Estimates from a network trained on simulations for materials that may not exist (not simulated directly).

compound & theory & remark & work of separation [J/m²] \\
\hline
TiSe(10-10) grown on Ba4As2O(001) & ML-r2SCAN+rVV10 & this method failed a lab check & 0.5 \\
HfN(100) grown on monoclinic ZrO2(111) & ML-r2SCAN+rVV10 & this method failed a lab check & 1.8 \\
CoGa(110) grown on Au(111), coincidence cell 4 & ML-r2SCAN+rVV10 & this method failed a lab check & 2.6 \\
TaN(10-10) (P-6m2) grown on MoO3(100) & ML-r2SCAN+rVV10 & this method failed a lab check & 0.4 \\